Estimates, from a fitted model

For each compound: ML-estimated thermal conductivity [W/(cm K)]; ML-estimated Debye temperature [K]; ML-estimated bulk modulus [GPa]; ML-estimated volume per atom V₀ [Å³]; ML-estimated enthalpy of formation [eV/atom]
Li₂SnHgTe₄, 0.011 160 27.8 31 -0.53
Hg0.7Ba0.3Te, 0.0041 140 29.7 34 -0.73
Sm₂MnAg₂Se₅, 0.0074 200 58 24 -1.25
Ti₃BeSe₇, 0.013 260 49.6 21 -1.13
ScSTe₃, 0.035 200 37.4 27 -0.89
Rb₂CuPd₂, 0.36 150 27.9 27 -0.06
Ba₃Ca₄B₃F₅O₉, 0.020 390 83 13.8 -3.49
TmOsSb, 0.08 250 137 21 -0.61
Cu₃VS₃.₈₂Se₀.₁₈ (#215), 0.040 300 48.0 19.5 -0.64
NaCaF₃, 0.037 460 57 13.8 -3.72
KRbI₂, 0.015 110 11.4 47 -1.70
Ba₄Ti₂.₈₂Pt₀.₁₈O₁₀, 0.016 390 114 14.1 -3.31
dithallium triselenide, 0.0054 130 22.2 28 -0.23
K2Sc3Ag9Te10, 0.0040 150 34.9 28 -0.65
TiFe₅B₃O₁₄, 0.060 610 184 9.8 -2.23
NaTiTe3, 0.0058 150 27.1 29 -0.81